# Surrogate-model predictions for real and hypothetical materials

[ML-r2SCAN+rVV10] P-62m Pd2Si(10-10) on Fm-3m CaO(100) (remark: this method failed a lab check): interface separation energy = 1.2 J/m²
[ML-r2SCAN+rVV10] SiC(100) [F-43m]/Cu3Sn(100) [Pmmn] (remark: this method failed a lab check): interface separation energy = 3.4 J/m²
[ML-r2SCAN+rVV10] BaF2(110) [Fm-3m]/ZnGa2O4(100) [Fd-3m] (remark: this method failed a lab check): interface separation energy = 1.1 J/m²
[ML-r2SCAN+rVV10] Cu2GeSe3(010) [Cc]/PbTe(100) [Fm-3m] (remark: this method failed a lab check): interface separation energy = 0.4 J/m²
[ML-r2SCAN+rVV10] NbGe2(0001) [P6222]/InBi(001) [P4/nmm] (remark: this method failed a lab check): interface separation energy = 1.1 J/m²
[ML-r2SCAN+rVV10] CaTiO3(100) [Pnma]/Mg2Sn(110) [Fm-3m] (remark: this method failed a lab check): interface separation energy = 1.2 J/m²
[ML-r2SCAN+rVV10] P-3m1 Ag2F(10-10) on I-43d Th3P4(100) (remark: this method failed a lab check): interface separation energy = 2.3 J/m²
[ML-r2SCAN+rVV10] Mo2C(101) [Pbcn]/Y2SiO5(10-1) [C2/c] (remark: this method failed a lab check): interface separation energy = 1.7 J/m²
[ML-r2SCAN+rVV10] SnO2(101) [P42/mnm]/TiSe2(0001) [P-3m1] (remark: this method failed a lab check): interface separation energy = 0.4 J/m²
[ML-r2SCAN+rVV10] CuInSe2(101) [I-42d]/TiPtGe(110) [F-43m] (remark: this method failed a lab check): interface separation energy = 1.8 J/m²
[ML-r2SCAN+rVV10] Mo(100) [Im-3m]/C(111) [Fd-3m] (remark: this method failed a lab check): interface separation energy = 6.2 J/m²
[ML-r2SCAN+rVV10] NdHg(100) [Pm-3m]/CaMnO3(010) [Pnma] (remark: this method failed a lab check): interface separation energy = 5.7 J/m²
[ML-r2SCAN+rVV10] KF(100) [Fm-3m]/AgTaF6(001) [P42/mcm] (remark: this method failed a lab check): interface separation energy = 0.5 J/m²
[ML-r2SCAN+rVV10] GaO2H(100) [Pnma]/Ba3SiO5(001) [I4/mcm] (remark: this method failed a lab check): interface separation energy = 1.0 J/m²
[ML-r2SCAN+rVV10] Ba2In2O5(100) [Ima2]/ZnAl2Te4(100) [I-4] (remark: this method failed a lab check): interface separation energy = 1.7 J/m²
[ML-r2SCAN+rVV10] TiAlN2(001) [P4/mmm] [rock salt (100)]/HfSi2(010) [Cmcm] (remark: this method failed a lab check): interface separation energy = 2.9 J/m²
[ML-r2SCAN+rVV10] ZnSnSb2(100) [I-42d]/BaZrO3(100) [Pm-3m] (remark: this method failed a lab check): interface separation energy = 0.5 J/m²
[ML-r2SCAN+rVV10] MoSi2(110) [I4/mmm]/GeS(100) [Pnma], lattice match 2 (remark: this method failed a lab check): interface separation energy = 1.1 J/m²
[ML-r2SCAN+rVV10] YN(100) [Fm-3m]/TiW(100) [Fd-3m] [bcc (100)] (remark: this method failed a lab check): interface separation energy = 2.3 J/m²
[ML-r2SCAN+rVV10] RbLaS2(10-14) [R-3m]/Y3Ge4(001) [Cmcm] (remark: this method failed a lab check): interface separation energy = 0.9 J/m²
[ML-r2SCAN+rVV10] Li(110) [Im-3m]/Cu(100) [Fm-3m], lattice match 3 (remark: this method failed a lab check): interface separation energy = 2.1 J/m²
[ML-r2SCAN+rVV10] CdCl2(0001) [R-3m]/CrO2(110) [P42/mnm] (remark: this method failed a lab check): interface separation energy = 0.3 J/m²
[ML-r2SCAN+rVV10] P4/nmm SrHBr(001) on Cmcm BaZnOS(010) (remark: this method failed a lab check): interface separation energy = 0.3 J/m²
[ML-r2SCAN+rVV10] TiO2(101) [I41/amd]/K3As(0001) [P63/mmc], lattice match 2 (remark: this method failed a lab check): interface separation energy = 0.8 J/m²